| Formula | Theory | Remark | Estimated Tauc optical gap [eV] |
|---|---|---|---|
| a-As₄₅Sb₃₃Se₂₂ | ML-r2SCAN with HSE06's shift | a learned potential made the glass; this method failed a lab check | 0.56 |
| a-Ga₀.₇₄Si₀.₂₆O₀.₄₄N₀.₇₉ | ML-r2SCAN with HSE06's shift | a learned potential made the glass; this method failed a lab check | 3.14 |
| a-Ge₄₇Se₂₇Sb₂₆ | ML-r2SCAN with HSE06's shift | a learned potential made the glass; this method failed a lab check | 0.35 |
| amorphous Ca77La23 oxynitride with 81% N | ML-r2SCAN with HSE06's shift | a learned potential made the glass; this method failed a lab check | 2.39 |
| a-Al₂O₃-ZrO₂-TiO₂ (37.9 mol% ZrO₂ and 10.6 mol% TiO₂, balance Al₂O₃) | ML-r2SCAN with HSE06's shift | a learned potential made the glass; this method failed a lab check | 4.50 |
| a-Se₆₀Sb₂₉As₁₁ | ML-r2SCAN with HSE06's shift | a learned potential made the glass; this method failed a lab check | 1.31 |
| a-Ge₆₄Se₂₃As₇Sb₆ | ML-r2SCAN with HSE06's shift | a learned potential made the glass; this method failed a lab check | 0.42 |
| a-B₂O₃-SiO₂-HfO₂ (31.6 mol% HfO₂ and 26.6 mol% B₂O₃, balance SiO₂) | ML-r2SCAN with HSE06's shift | a learned potential made the glass; this method failed a lab check | 6.33 |